ML estimates for possibly hypothetical materials (not calculations):

SiC (110) (F-43m) on cubic Lu₂O₃ (110)
functional: ML-r2SCAN+rVV10
remark: this method failed a lab check
work of separation: 1.9 J/m²